* Mn2Pd2C (#166), (01-18) surface plane: an ML model of the study of adsorption in HSE06 (starting from r2SCAN's structures) adsorption energy E_ads of H at the HSE06 level -0.5 eV
* 2L-MoBr2O8: ML-r2SCAN+rVV10 (remark: this method failed a lab check) separation energy per unit area 0.41 J/m²
* BeV5 (#2), (120) surface plane: ML-r2SCAN E_surf 2.6 J/m²
* C5H4MgN2O5 (P21): ML-r2SCAN+rVV10 CBM effective mass 7 mₑ
* Si8H6BCl2N (#2): ML-r2SCAN+rVV10 effective mass of holes 1.8 mₑ
* K2PuMg2In8PbS18 (#2): ML-r2SCAN (remark: without LO-TO splitting) highest phonon wavenumber at q = 0 (without LO–TO splitting) 339 cm⁻¹
* NaNb3O8 (#156), calculated at 300 K: ML-r2SCAN lattice thermal conductivity κl in the absence of isotopic disorder 2.3 W/(m K)
* SrTiO3/CaHfO3 on BaTiO3(001): an ML model of a dielectric-dependent hybrid+SOC (remark: this method failed a lab check) conduction-band offset (CaHfO3 minus SrTiO3) 2.6 eV